* rhombohedral TiCu2O3 [R-3c, #167]: ML-r²SCAN+U electron effective mass 1.24 m_0
* triclinic NpCeLi2Se6 [P1, #1]: ML-r²SCAN+rVV10 electron effective mass 10.8 m_0
* monoclinic TcAg2I2Cl4 [C2/m, #12]: ML-r²SCAN+rVV10 electron effective mass 5.2 m_0
* Na3HfTlIn2B2O11 [C2/m]: ML-r2SCAN electron effective mass 0.52 m_0
* monoclinic IrCuRbCl6 [C2, #5]: ML-r²SCAN+rVV10 electron effective mass 20.9 m_0
* orthorhombic PbHgGa4Se4O4 [Pnma, #62]: ML-r2SCAN electron effective mass 0.49 m_0
* Li13Hf2Ti2BiO13 [P21/c]: ML-r2SCAN electron effective mass 2.02 m_0
* orthorhombic dizinc titanate [Pnma, #62]: ML-r2SCAN electron effective mass 0.57 m_0
* triclinic Ti3Hf5N8O4 [P-1, #2]: ML-r2SCAN electron effective mass 1.17 m_0
* monoclinic IrFrRb2F6 [C2/m, #12]: ML-r2SCAN electron effective mass 1.83 m_0
* Cu2NaTi4O12 [P-1]: ML-r2SCAN electron effective mass 5.9 m_0
* monoclinic Ga3ScCuO7 [P21, #4]: ML-HSE06 with spin-orbit coupling where it matters, over all directions electron effective mass 5.9 m_0
* triclinic HfTe4OsCl10 [P-1, #2]: ML-r²SCAN+rVV10 electron effective mass 2.28 m_0
* triclinic C15H10BrNOS2 [P-1, #2]: ML-r²SCAN+rVV10 electron effective mass 5.9 m_0
* Ba11CdTe4O24 [I41/a]: ML-r²SCAN+rVV10 electron effective mass 0.52 m_0
* orthorhombic La4As2S9 [Pbcn, #60]: ML-r²SCAN+rVV10 electron effective mass 1.61 m_0